Rough figures, taken from calculations and perturbed at random.

Using approximate r2SCAN+rVV10 with HSE06 band edges, we find that the band offset CBM(top layer) − CBM(bottom layer) for 1L-SnS₂/1L-WTeS is about -0.08 eV.
Approximate r2SCAN+rVV10 with HSE06 band edges puts the band offset CBM(top layer) − CBM(bottom layer) for 1L-SnO/1L-WSTe at about 1.00 eV.
Within approximate r2SCAN+rVV10 with HSE06 band edges, the band offset CBM(top layer) − CBM(bottom layer) for LaOI on SnS comes to 0.40 eV.
Question: For PtS2 on MoO3 (remark: unreliable, as it has next to no gap), what is the band offset CBM(top layer) − CBM(bottom layer) in approximate r2SCAN+rVV10 with HSE06 band edges? Answer: 1.85 eV.
Note that the approximate r2SCAN+rVV10 with HSE06 band edges band offset CBM(top layer) − CBM(bottom layer) for 1L-GeBi₂Te₄/1L-Bi₂Te₂Se is about 0.4 eV.
